ML estimates for materials that may not exist (not calculations):

* Ba₂TiO₄ (space group P2₁/c), nitrogen on the oxygen site (N_O): ML-r2SCAN with HSE06 band edges (remark: further charges may be stable) (0/−1) CTL above the VBM 2.5 eV
* Se-Hf-Sb glass (31 at.% Hf and 12 at.% Sb, balance Se): ML-r2SCAN+rVV10 (remark: a learned potential made the glass) formation energy -1.1 eV per atom
* Ge₂TeO₃ (space group I4̄): ML-r²SCAN ε_elec from r2SCAN 4.2
* Mo deposited on c-BN(001): ML-r²SCAN γ_int 4.1 J m-2
* CaPt₅Ge₂ (space group Immm): ML-r²SCAN predicted electronic band gap 0.0 eV
* Na₂ZrO₃ (space group C2/m): ML-r²SCAN bulk modulus 94 GPa
* BaIn₂O₄ (space group P2₁/m), tin on the indium site (Sn_In), under the most favorable growth conditions for the defect: ML-r2SCAN with HSE06 band edges (remark: further charges may be stable) formation energy (EF = Eg/2) -0.7 eV
* Nb3VMo (space group C2/m): ML-r²SCAN Drude plasma energy ħΩ_p 4.0 eV